Predictions of a model fitted to DFT for known or invented materials.

Ca2Rh2Sn [P4/mmm] | ML-r²SCAN | solar absorptance αs (opaque) 45 %
TiNiB2 [P4/mmm] | ML-r²SCAN | solar absorptance αs (opaque) 45 %
YAu4Zn2Al [R-3m] | ML-r²SCAN | solar absorptance αs (opaque) 27 %
Ti3PtSn [Cmcm] | ML-r²SCAN | solar absorptance αs (opaque) 43 %
Zr4CuGe [I422] | ML-r²SCAN | solar absorptance αs (opaque) 40 %
Hf2P6Pt [C2/m] | ML-r²SCAN | solar absorptance αs (opaque) 53 %
Hf2Ta6ZnPd [Pmmn] | ML-r²SCAN | solar absorptance αs (opaque) 36 %
U3Zr5N2 [Ibam] | ML-r²SCAN | solar absorptance αs (opaque) 38 %
PaFePt3Rh [P2/m] | ML-r²SCAN | solar absorptance αs (opaque) 38 %
Hf8Sn3SbRu8 [Cm] | ML-r²SCAN | solar absorptance αs (opaque) 50 %
PdMo [Fd-3m] | ML-r²SCAN | solar absorptance αs (opaque) 30 %
Sr5Ag4Al [P4/mmm] | ML-r²SCAN | solar absorptance αs (opaque) 38 %
MoRh2Ir [Amm2] | ML-r²SCAN | solar absorptance αs (opaque) 33 %
CaMg3Au2 [P6/mmm] | ML-r²SCAN | solar absorptance αs (opaque) 21 %
BaAu4Si2 [R-3] | ML-r²SCAN | solar absorptance αs (opaque) 47 %
Nb2Cr4SbS4 [Cmcm] | ML-r²SCAN | solar absorptance αs (opaque) 53 %